Estimates, from a fitted model

Columns: ML-estimated band gap energy [electron volts]; ML-estimated Debye temperature [kelvins]
Hg5Cd4Zn9Te6Se12 is 1.15, 193
MgCe2GeS6 is 2.02, 300
Ca5Cl3O9F is 5.95, 360
MnP0.6Sb0.4S3 is 2.24, 250
LaSr4Ge3SbSe13 is 1.76, 213
K2Si2Hg3S8 is 2.87, 183
C4H19Cs19Zn7N4Se19 is 2.78, 147
NiKI3 is 1.54, 126
PbTe0.135O0.315Se0.35S0.2 is 0.63, 165
Mg3SiBi (R-3) is 0.27, 291
Ga0.7As1.3Te0.006 is 1.00, 288
Al0.968Ta0.032O is 3.16, 669
Ni3CdO4 is 2.25, 450
Li2CsLa4B5O15 is 6.00, 375
NbLaBr5O16 is 4.00, 248
CuRbBSe3 is 1.84, 176